formula & space group & theory & electrical resistivity at 300 K [μΩ-cm] \\
\hline
Nb$_{5}$CSb$_{3}$ & P6$_{3}$/mcm & ML-PBEsol + spin-orbit coupling & 95 \\
Ga$_{2}$Al$_{2}$Yb & P$\bar{3}$m1 & ML-PBEsol + spin-orbit coupling & 17 \\
AuPt$_{6}$LaCa$_{7}$ & Im$\bar{3}$m & ML-r2SCAN meta-GGA & 13 \\
Ti3Ni3Sn4PtRh4O & P-6 & ML-r2SCAN meta-GGA & 74 \\
Cu$_{6}$ZnHf$_{5}$La$_{3}$As$_{4}$ & P3m1 & ML-PBEsol + spin-orbit coupling & 92 \\
Sc6SiSe5 & C2/m & ML-r2SCAN meta-GGA & 30 \\
Pd$_{2}$LaSrP$_{2}$ & P$\bar{3}$m1 & ML-DFT (PBEsol) & 23 \\
Ti$_{5}$Br$_{2}$N$_{5}$ & C2/m & ML-r2SCAN meta-GGA & 92 \\